About these data: all values are estimated by a machine-learned model of the named method and are neither calculated nor measured. Some random noise has been added.

Surrogate r2SCAN predicts the energy of segregation (dopant at the optimal interface site minus dopant in the semiconductor) for a single S atom replacing Si in the interfacial region of PtSn4/SiGe(110) (remark: an idealized interface) to be -2.3 eV.
What does surrogate HSE06 give for the defect-defect binding energy of germanium containing interstitial H and interstitial Mn as nearest neighbours (remark: all defects neutral)? 2.3 eV.
For a system consisting of the Au_i defect at the junction of amorphous Al0.6Nd0.4O1.5 and Si(001) (remark: an idealized interface; a learned potential made the glass), the surrogate r2SCAN interface segregation energy is -0.9 eV.
In this work, the defect-pair binding energy for the 1NN complex of the Si-on-Zn substitution with a single In vacancy in InGaZnO4 (P2/m) (remark: all defects neutral) at the surrogate HSE06 level is about 4.25 eV.
For the HfGa3/Si(110) heterointerface hosting interstitial Au (remark: an idealized interface), the energy of segregation (dopant at the optimal interface site minus dopant in the semiconductor) at the surrogate r2SCAN level of theory is -3.0 eV.
